Estimates, from a fitted model

Columns: ML-estimated E_g [eV]; ML-estimated average volume per atom [Å³]; ML-estimated Debye temperature θ_D [kelvins]
TaTl2Cr3S8 (R-3m), 0.76, 20.5, 240
Ca$_{0.4}$Ba$_{0.6}$Mn$_2$As$_2$, 0.72, 22.8, 258
Y$_2$Ga$_4$O$_9$, 4.86, 11.46, 579
Ta$_{1.6}$CoW$_{0.4}$N$_{0.1}$O$_{5.85}$, 2.75, 11.33, 450
SrGeN$_2$, 3.36, 14.65, 402
S$_{0.9}$Se$_{0.1}$, 2.42, 25.6, 179
C$_{16}$H$_{14}$K$_2$N$_{5.52}$P$_{0.48}$O$_5$ (C2), 2.92, 11.23, 286
La2CaZr3O10, 5.06, 13.85, 508
Ba$_2$MnTi$_2$S$_6$O, 1.71, 23.1, 259
Cs$_2$SnBr$_{0.87}$Cl$_{5.13}$, 4.14, 31.6, 130
AlVTe$_{0.12}$Se$_{1.88}$O$_8$, 2.76, 12.82, 402
Ba$_{0.3}$Zn$_{0.7}$HgS$_2$, 2.01, 23.7, 209
Ba$_2$Sr$_9$Si$_6$O$_{11}$, 1.72, 20.4, 350
Sn$_3$Sb$_2$Te$_6$ (R-3m), 0.36, 31.9, 170
LiBiSeO, 1.03, 18.09, 232
LaV6Ag3Pb3O21, 2.23, 14.67, 274